film of orthorhombic Y₃Ge₄(001) on rhombohedral InSe(0001)
functional: ML-r²SCAN+rVV10
remark: this method failed a lab check
ideal work of separation (W_sep): 0.83 J m-2